compound & symmetry & functional & bulk modulus [GPa] \\
\hline
BaLa3Pd8 & R3m & ML-DFT-r2SCAN & 100 \\
Mg2IrPt9 & P4/mmm & ML-DFT-r2SCAN & 231 \\
K$_{3}$TiS$_{3}$O$_{12}$ & P$\bar{1}$ & ML-r2SCAN+U & 30 \\
Ca9Co8Sn3Ir12 & F-43m & ML-DFT-r2SCAN & 127 \\
Pd-Ni compound Pd$_{5}$Ni$_{3}$ & Im$\bar{3}$m & ML-DFT-r2SCAN & 184 \\
cerium thorium silicide Ce$_{8}$ThSi$_{9}$ & Pm$\bar{3}$n & ML-DFT-r2SCAN & 72 \\
nickel iron boride Ni$_{2}$Fe$_{21}$B$_{6}$ & Fm$\bar{3}$m & ML-DFT-r2SCAN & 195 \\
Y6NiTe2 & P-62m & ML-r2SCAN+rVV10 & 63 \\
Y-Zr-Ag compound YZrAg$_{4}$ & P4/mmm & ML-DFT-r2SCAN & 100 \\
GaP$_{3}$Ru$_{4}$F & Pmm2 & ML-r2SCAN+rVV10 & 152 \\
Hf-Nb-Zn compound Hf$_{5}$Nb$_{2}$Zn$_{5}$ & Pm & ML-r2SCAN+rVV10 & 129 \\
Ra2SrFe2O6 & P-1 & ML-r2SCAN+U & 77 \\
calcium zinc cadmium oxide Ca$_{2}$Zn$_{2}$CdO$_{5}$ & Pba2 & ML-r2SCAN+U & 118 \\
HoIrP2 & Amm2 & ML-DFT-r2SCAN & 143 \\
Mg-Rh-Tc compound MgRh$_{3}$Tc$_{2}$ & P6/mmm & ML-DFT-r2SCAN & 219 \\
GaIn$_{5}$Cu$_{3}$Li$_{6}$O$_{15}$ & C2/c & ML-DFT-r2SCAN & 124 \\